ML estimates for known or invented materials (not simulated directly)

## CdBe/a-HfO2 stack
ML-DFT (r2SCAN) results
remark: a learned potential made the glass; this method failed a lab check
gate electrode EWF: 3.52 eV

## largely disordered Zr3Al on amorphous HfO2 with 7 O/nm² between them
ML-DFT (r2SCAN) results
remark: a learned potential made the glass; this method failed a lab check
gate electrode EWF: 3.54 eV

## IrSc on amorphous Al2O3 with 4.5 O/nm² between them
ML-DFT (r2SCAN) results
remark: a learned potential made the glass; this method failed a lab check
gate electrode EWF: 4.03 eV

## crystalline HfZrN2/a-ZrO2 stack, with 4.5 O/nm² at the interface
ML-DFT (r2SCAN) results
remark: a learned potential made the glass; this method failed a lab check
gate electrode EWF: 3.79 eV

## crystalline Ti3ZrN4/a-HfO2 stack, with 4.5 O/nm² at the interface
ML-DFT (r2SCAN) results
remark: a learned potential made the glass; this method failed a lab check
gate electrode EWF: 4.67 eV

## largely disordered Re3Ca/a-SiO2 stack
ML-DFT (r2SCAN) results
remark: a learned potential made the glass; this method failed a lab check
gate electrode EWF: 3.17 eV

## Sc3Pt/a-Al2O3 stack
ML-DFT (r2SCAN) results
remark: a learned potential made the glass; this method failed a lab check
gate electrode EWF: 3.44 eV

## Be3Mo/a-ZrO2 stack, with 2 O/nm² at the interface
ML-DFT (r2SCAN) results
remark: a learned potential made the glass; this method failed a lab check
gate electrode EWF: 3.82 eV